Surrogate-model predictions

Si, vacancy-assisted diffusion of substitutional cobalt on silicon sites, singly positive by estimated HSE06 → migration barrier 1.43 eV
beta-Ga2O3 (space group C2/m), defect pair of a titanium substitutional on gallium and interstitial sodium (Ti_{Ga}–Na_{i}) by ML-estimated HSE06 → pair binding energy (Ti_{Ga}^{0} + Na_{i}^{+} → (Ti_{Ga}-Na_{i})^{+}, positive if bound) 0.04 eV
cubic Cu2O (space group Pn-3m), defect pair of a carbon substitutional on oxygen and a titanium substitutional on copper (CO–TiCu) by ML-HSE06 → pair binding energy (neutral defects, positive if bound) 2.07 eV
LiTaO3 (space group R3c), Sc migration by the interstitial mechanism, rhombohedral, charge +1 by ML-estimated r2SCAN → migration barrier 1.58 eV
monoclinic HfZrO4 (space group Pc), interstitial argon diffusion, ordered ferroelectric, net charge 0 by ML-HSE06 → migration barrier 1.53 eV
MgO, defect pair of an arsenic substitutional on magnesium and a magnesium vacancy (AsMg–VMg) by ML-estimated HSE06 → pair binding energy (As_{Mg}^{+} + V_{Mg}^{2-} → (As_{Mg}-V_{Mg})^{-}, positive if bound) 1.19 eV
monoclinic HfO2 (space group P21/c), As on Hf's site next to W on Hf's site by ML-predicted HSE06 → pair binding energy (As_{Hf}^{+} + W_{Hf}^{2+} → (As_{Hf}-W_{Hf})^{3+}, positive if bound) 0.1 eV
α-quartz SiO2 (space group P3221), B on Si's site next to interstitial Cu by ML-HSE06 → pair binding energy (B_{Si}^{-} + Cu_{i}^{-} → (B_{Si}-Cu_{i})^{2-}, positive if bound) -0.35 eV